Estimates, from a fitted model

For each compound: ML-estimated formation enthalpy [eV/atom]; ML-estimated shear modulus G [GPa]
cubic HfZn2.14Al0.86 [Pm-3m]: -0.40, 69
Pr6O: -0.88, 22.7
Y2Se3: -2.14, 25.8
FeMn0.16Sr0.24Co1.4O4: -1.66, 83
SnNi2: -0.23, 49.5
MoGe: -0.20, 107
Eu(BH4)2: -0.37, 15.4
Pd7Ti: -0.33, 63
Na2Si3O7: -2.94, 42.6
Cu2SbHS5: -0.23, 17.9
SiH4: 0.03, 3.09
TbSe1.665S0.185: -1.90, 37.8
Rb2KYCl6: -2.45, 8.7
Cd2C3: 0.50, 39.8
AlCl4Zr: -1.76, 10.0
Nb3In2: -0.10, 66
K2Zr6O13: -3.54, 67
Ni(YH4)2: -0.47, 49.2
Ce3GdZr3O12: -3.86, 78
Mg3NbN3: -1.07, 98
H0.4Mn1.6O3: -1.86, 65
FeSi2S2: -0.50, 75
TiF: -2.10, 44.1
NiPO4: -1.90, 54